Machine-learning estimates, not calculations

Bi2Al4O9(100) (Pbam)/Cu2CdSnS4(001) (I-42m) junction | surrogate r2SCAN+rVV10 | work of interfacial separation 0.44 J/m^2
PbS(100) (Fm-3m)/BaHBr(001) (P4/nmm) junction | surrogate r2SCAN+rVV10 | work of interfacial separation 0.22 J/m^2